# Predictions of a model fitted to DFT for known or invented materials (not first-principles results)

| compound | symmetry | theory | interband ε2 (0.5 eV) |
|---|---|---|---|
| Nb2SiPd | P4/mmm, tetragonal | ML-r²SCAN | 62 |